Surrogate-model predictions

At the estimated r2SCAN+rVV10 level, Ba2NF(10-14) [R-3m] covered by W2B(001) [I4/mcm] (remark: this method failed a lab check: work of separation) shows a work of separation of 2.09 J/m².

According to estimated r2SCAN+rVV10, Im-3m W(110) on I-42d AgInTe2(110) (remark: this method failed a lab check: work of separation) has a work of separation of 2.12 J/m².

At the estimated r2SCAN+rVV10 level, Bi2Se3O10(100) [C2/c] covered by PrHg(100) [Pm-3m] (remark: this method failed a lab check: work of separation) shows a work of separation of 5.08 J/m².

According to estimated r2SCAN+rVV10, MoO2(001) [P4_2/mnm] covered by CoGe(110) [C2/m] has a work of separation of 1.77 J/m².